Learned estimates of DFT results

ML-r²SCAN+rVV10 run on Be₂PoTe (P4̄m2, tetragonal) finished: elastic constant C44 = 45.1 GPa
ML-r2SCAN run on Tb4Y3Co2 (P2/m) finished: elastic constant C44 = 23.9 GPa
ML-r²SCAN+U run on AlVMo₂O₈ (P2/c, monoclinic) finished: elastic constant C44 = 126.7 GPa
ML-r²SCAN+rVV10 and r²SCAN run on Sr₂SeS (R3m, rhombohedral) finished: elastic constant C44 = 32.0 GPa
ML-r2SCAN run on Sr₃Al₂₄Mo₃Rh₇ (R3̄m, rhombohedral) finished: elastic constant C44 = 78.4 GPa
ML-r2SCAN run on La2CaRh4Sb3 (P-4m2) finished: elastic constant C44 = 26.1 GPa
ML-r2SCAN run on PrCu₃V₄O₁₂ (Im3̄, cubic) finished: elastic constant C44 = 112.9 GPa
ML-r2SCAN run on Sr₄RhAg₃ (Pmm2, orthorhombic) finished: elastic constant C44 = 18.8 GPa
ML-r2SCAN run on Ca₃AlP₃ (Pnma, orthorhombic) finished: elastic constant C44 = 36.1 GPa
ML-r2SCAN run on BaIrGa2 (Cmcm) finished: elastic constant C44 = 28.3 GPa
ML-r2SCAN run on LaLiTeS (P21/c) finished: elastic constant C44 = 31.5 GPa
ML-r2SCAN run on LaTiAl (Pnma, orthorhombic) finished: elastic constant C44 = 43.4 GPa
ML-r2SCAN run on Ba₃Ga₂N₄ (Pnna, orthorhombic) finished: elastic constant C44 = 30.7 GPa
ML-r2SCAN run on ZrTaGa (Pnma) finished: elastic constant C44 = 96.8 GPa
ML-r²SCAN+rVV10 run on C₆H₁₅BrN₂O₄ (P2₁, monoclinic) finished: elastic constant C44 = 6.0 GPa
ML-r2SCAN run on Zr₁₅Al₆Ni₁₂Ir₅Pt₄ (P4/mmm, tetragonal) finished: elastic constant C44 = 79.7 GPa